Task: estimate the ML-r2SCAN+rVV10 result for amorphous Ti53Zr22La17B8 oxide (remark: a learned potential made the glass).
Answer: density 4.70 g/cm³

Q: What does ML-r2SCAN+rVV10 give for glassy (Ga₂O₃)₀.₃₁₅(Al₂O₃)₀.₂₉₈(SnO₂)₀.₃₈₇ (remark: a learned potential made the glass)?
A: The density is 5.01 g/cm³.

Q: What does ML-r2SCAN+rVV10 give for glassy Ge₃₀Si₁₇Sb₂₁Te₃₂ (at.%) (remark: a learned potential made the glass)?
A: The density is 5.17 g/cm³.

Q: What does ML-DFT (r2SCAN) give for glassy Al₁₄B₁₉N₆₇ (at.%) (remark: a learned potential made the glass)?
A: The density is 2.97 g/cm³.

Task: estimate the ML-r2SCAN+rVV10 result for amorphous As21Te79 (remark: a learned potential made the glass).
Answer: density 5.57 g/cm³

Task: estimate the ML-r2SCAN+rVV10 result for amorphous Hf64C36 oxynitride with 16% N (remark: a learned potential made the glass).
Answer: density 7.78 g/cm³

Q: What does ML-r2SCAN+rVV10 give for amorphous S61P30B9 oxide (remark: a learned potential made the glass)?
A: The density is 2.77 g/cm³.

Task: estimate the ML-r2SCAN+rVV10 result for amorphous As27Se30Te43 (remark: a learned potential made the glass).
Answer: density 5.09 g/cm³

Task: estimate the ML-DFT (r2SCAN) result for melt-quenched amorphous W₅₈Y₂₆B₁₆ (at.%) (remark: a learned potential made the glass).
Answer: density 11.80 g/cm³

Task: estimate the ML-r2SCAN+rVV10 result for amorphous Hf36La30Y24Zn10 oxide (remark: a learned potential made the glass).
Answer: density 7.11 g/cm³

Q: What does ML-r2SCAN+rVV10 give for glassy Hf₀.₅₄Ga₀.₄₆O₁.₄₂₃N₀.₂₃₂ (remark: a learned potential made the glass)?
A: The density is 7.83 g/cm³.

Q: What does ML-r2SCAN+rVV10 give for melt-quenched amorphous Y₆₄Si₃₆ (at.%) (remark: a learned potential made the glass)?
A: The density is 4.35 g/cm³.

Task: estimate the ML-r2SCAN+rVV10 result for glassy Si₀.₆₂Al₀.₂₄Hf₀.₁₄O₀.₇₅₂N₀.₇₅₂ (remark: a learned potential made the glass).
Answer: density 3.99 g/cm³

Q: What does ML-r2SCAN+rVV10 give for amorphous In44Si35Ni21 oxide (remark: a learned potential made the glass)?
A: The density is 4.96 g/cm³.

Q: What does ML-r2SCAN+rVV10 give for glassy Si₀.₈₉Al₀.₁₁O₁.₁₆₂N₀.₅₂₂ (remark: a learned potential made the glass)?
A: The density is 2.60 g/cm³.

Q: What does ML-DFT (r2SCAN) give for melt-quenched amorphous W₅₇Ta₇B₃₆ (at.%) (remark: a learned potential made the glass)?
A: The density is 15.99 g/cm³.

Q: What does ML-r2SCAN+rVV10 give for amorphous Si51Mg35Ga14 oxide (remark: a learned potential made the glass)?
A: The density is 2.96 g/cm³.

Q: What does ML-r2SCAN+rVV10 give for glassy Ti₂₂Ge₄₉Sb₁₀Se₁₉ (at.%) (remark: a learned potential made the glass)?
A: The density is 5.23 g/cm³.

Task: estimate the ML-r2SCAN+rVV10 result for glassy (In₂O₃)₀.₂₁₂(GeO₂)₀.₃₆₄(HfO₂)₀.₂₃(ZnO)₀.₁₉₄ (remark: a learned potential made the glass).
Answer: density 6.49 g/cm³

Task: estimate the ML-r2SCAN+rVV10 result for glassy (SiO₂)₀.₉₁(SrO)₀.₀₅(GeO₂)₀.₀₄ (remark: a learned potential made the glass).
Answer: density 2.42 g/cm³

Q: What does ML-r2SCAN+rVV10 give for glassy Ge₁₃Sb₃₆Te₅₁ (at.%) (remark: a learned potential made the glass)?
A: The density is 5.78 g/cm³.

Q: What does ML-r2SCAN+rVV10 give for glassy Si₀.₉₁Y₀.₀₉O₀.₈₇₈N₀.₇₁₈ (remark: a learned potential made the glass)?
A: The density is 2.95 g/cm³.

Task: estimate the ML-r2SCAN+rVV10 result for amorphous Ag18Te60Se22 (remark: a learned potential made the glass).
Answer: density 6.26 g/cm³

Q: What does ML-r2SCAN+rVV10 give for glassy (B₂O₃)₀.₆₁₇(SiO₂)₀.₃₃₃(Al₂O₃)₀.₀₅ (remark: a learned potential made the glass)?
A: The density is 2.05 g/cm³.

Q: What does ML-r2SCAN+rVV10 give for glassy (Ta₂O₅)₀.₅₉(La₂O₃)₀.₂₃(Bi₂O₃)₀.₁₈ (remark: a learned potential made the glass)?
A: The density is 7.73 g/cm³.

Task: estimate the ML-r2SCAN+rVV10 result for glassy Al₀.₇₁Ca₀.₂₉O₁.₁₆₁N₀.₁₂₉ (remark: a learned potential made the glass).
Answer: density 2.97 g/cm³

Q: What does ML-r2SCAN+rVV10 give for glassy (ZrO₂)₀.₇₈₆(GeO₂)₀.₁₉₄(Al₂O₃)₀.₀₂ (remark: a learned potential made the glass)?
A: The density is 5.22 g/cm³.

Q: What does ML-r2SCAN+rVV10 give for glassy (HfO₂)₀.₇₄₉(ZrO₂)₀.₁₈₂(Y₂O₃)₀.₀₇ (remark: a learned potential made the glass)?
A: The density is 8.30 g/cm³.

Task: estimate the ML-r2SCAN+rVV10 result for glassy (Ta₂O₅)₀.₆₈₉(Ga₂O₃)₀.₁₀₄(Nb₂O₅)₀.₀₉₄(SiO₂)₀.₁₁₃ (remark: a learned potential made the glass).
Answer: density 6.59 g/cm³

Task: estimate the ML-r2SCAN+rVV10 result for glassy (B₂O₃)₀.₃₅₁(TeO₂)₀.₃₅₁(MgO)₀.₂₉₇ (remark: a learned potential made the glass).
Answer: density 3.58 g/cm³

Q: What does ML-r2SCAN+rVV10 give for glassy Ge₃₉Sb₂₁Se₄₀ (at.%) (remark: a learned potential made the glass)?
A: The density is 5.11 g/cm³.

Q: What does ML-r2SCAN+rVV10 give for glassy Hf₀.₇₁Si₀.₂₉O₁.₄₅₅N₀.₃₆₄ (remark: a learned potential made the glass)?
A: The density is 7.70 g/cm³.